These calculated values have been blurred a little, so none is exact

Calculations on zinc in place of one indium atom beside phosphorus replacing an indium atom in zinc-blende InP (space group F-43m) with approximate HSE06 yield a neutral-state association energy of 1.58 eV.

Calculations on P on C's site next to a vacancy of Si in 4H-SiC with approximate HSE06 (remark: P_C–v_Si(-1) can rearrange into a lower defect; P_C–v_Si can rearrange into a lower defect; v_Si can rearrange into a lower defect) yield a stabilization energy of the pair in P_C(+1) + v_Si(-2) → P_C–v_Si(-1) of 3.48 eV.

Calculations on one Sn atom in place of a host In atom directly beside N on the O sublattice in InGaZnO4 (space group P2/m) (an ordered alloy) with approximate HSE06 yield a binding energy (attraction positive) for N_O(0) + Sn_In(+1) → N_O–Sn_In(+1) of -0.63 eV.

Calculations on P on N's site next to interstitial N in wurtzite GaN with approximate HSE06 (remark: P_N–N_i(+3) has rearranged away from the named sites) yield a complex binding energy, P_N(+1) + N_i(+2) → P_N–N_i(+3) of 2.51 eV.

With approximate HSE06, we obtain for an interstitial F atom as a nearest neighbour of Zn on the In sublattice in bixbyite In2O3 (remark: Zn_In–F_i can rearrange into a lower defect; F_i can rearrange into a lower defect) a pair binding energy at total charge -1 of 0.45 eV.

Calculations on a single H interstitial and C on the O sublattice side by side in α-Al2O3 (space group R-3c) with approximate HSE06 yield a binding energy of the -1 complex of 4.81 eV.

Calculations on a nearest-neighbor pair of a H atom at an interstitial site and a H interstitial in β-Si3N4 with approximate HSE06 yield a complex binding energy, H_i(+1) + H_i(+1) → H_i–H_i(+2) of -0.48 eV.

Calculations on lanthanum at a hafnium site beside carbon substituting for oxygen in o-HfO2 (space group Pca21) with approximate HSE06 (remark: the host may rearrange around C_O–La_Hf(+5); C_O–La_Hf(+5) may not be converged; the host may rearrange around C_O(+6); C_O(+6) may not be converged) yield a binding energy of the +5 complex of 1.81 eV.

Calculations on Be substituting for Ga and a vacancy left by a missing As atom side by side in zinc-blende GaAs with approximate HSE06 (remark: v_As can rearrange into a lower defect) yield a binding energy in the neutral charge state of 1.34 eV.

With approximate HSE06, we obtain for the Mg_Al-V_La complex in rhombohedral LaAlO3 (remark: the host may rearrange around Mg_Al–v_La(0)) a binding energy (positive if they attract) (between neutral defects) of 1.93 eV.

With approximate HSE06, we obtain for F on O's site next to a vacancy of O in α-quartz SiO2 a complex binding energy, F_O(+1) + v_O(0) → F_O–v_O(+1) of 0.2 eV.

With approximate HSE06, we obtain for the Mg_B-O_N pair in bulk hexagonal BN a binding energy at E_F = the valence band's top of 0.99 eV.

Calculations on P in place of one Se atom beside P on the Se site in 2H-WSe2 with approximate HSE06 (remark: P_Se–P_Se(0) has its parts in two layers) yield a binding energy of the pair in charge state 0 of -0.25 eV.

Calculations on the nearest-neighbour configuration of the As_Te substitutional defect and a vacancy on the Cd sublattice in zinc-blende CdTe with approximate HSE06 (remark: the host may rearrange around As_Te–v_Cd(-1); As_Te–v_Cd can rearrange into a lower defect) yield a binding energy of the pair in charge state -1 of 0.45 eV.

With approximate HSE06, we obtain for substitutional La on the Sr site and F at a site normally held by O side by side in tetragonal SrTiO3 (remark: sensitive to the host's soft mode; the perfect host can distort, which the reference lacks) a pair binding energy for a Fermi level at the host's own trapped hole's level of -0.26 eV.

Calculations on N on O's site next to Na on Mg's site in MgO (space group Fm-3m) with approximate HSE06 yield a binding energy for all-neutral constituents of 2.51 eV.

Calculations on the Fe_Ga-Mg_Ga complex in β-Ga2O3 with approximate HSE06 yield an energy gain upon Fe_Ga(0) + Mg_Ga(0) → Fe_Ga–Mg_Ga(0) of 0.79 eV.

Calculations on the As_C-P_C pair in C (space group Fd-3m) with approximate HSE06 (remark: As_C–P_C(0) has rearranged away from the named sites; the host may rearrange around As_C–P_C(0)) yield a binding energy (attraction positive) for As_C(0) + P_C(0) → As_C–P_C(0) of 1.78 eV.

With approximate HSE06, we obtain for Si on the Zr site next to Ta substituting for Zr in monoclinic ZrO2 (space group P21/c) a binding energy (positive if they attract) (Si_Zr(-1) + Ta_Zr(0) → Si_Zr–Ta_Zr(-1)) of 0.44 eV.

Calculations on Zr on the Al site beside a Ti atom occupying an Al site in w-AlN with approximate HSE06 yield a pair binding energy (Ti_Al(0) + Zr_Al(+1) → Ti_Al–Zr_Al(+1)) of 0.71 eV.

Calculations on a complex of C occupying one Si site and a single F interstitial at nearest-neighbour separation in c-Si with approximate HSE06 yield a complex binding energy with E_F at mid-gap of 0.52 eV.

Calculations on In at a site normally held by Zn directly beside substitutional Ga on the Zn site in wurtzite ZnO (space group P63mc) with approximate HSE06 yield a binding energy for Ga_Zn(+1) + In_Zn(+1) → Ga_Zn–In_Zn(+2) of -0.26 eV.

Calculations on substitutional P on the Si sublattice beside P on the Si site in zircon-type ZrSiO4 with approximate HSE06 yield a binding energy (positive if they attract) (between neutral defects) of 1.03 eV.

Calculations on a vacancy on the O sublattice adjacent to a vacancy left by a missing O atom in wurtzite BeO with approximate HSE06 yield a binding energy (positive if they attract) (v_O(0) + v_O(0) → v_O–v_O(0)) of 0.16 eV.

Calculations on Mg replacing a Hf atom beside Al replacing a Hf atom in Hf0.5Zr0.5O2 in hafnia's polar orthorhombic form, with Hf and Zr in alternate (001) planes with approximate HSE06 (remark: the host may rearrange around Al_Hf–Mg_Hf(+1); a lower state of Al_Hf–Mg_Hf(+1) may be missing; the host may rearrange around Mg_Hf(+1); a lower state of Mg_Hf(+1) may be missing) yield a binding energy (positive if they attract) (Al_Hf(0) + Mg_Hf(+1) → Al_Hf–Mg_Hf(+1)) of 1.1 eV.

Calculations on the nearest-neighbour configuration of one F atom in place of a host S atom and the Ti-on-Mo substitution in bulk 2H-MoS2 with approximate HSE06 yield a binding energy (positive if they attract) (between neutral defects) of 1.75 eV.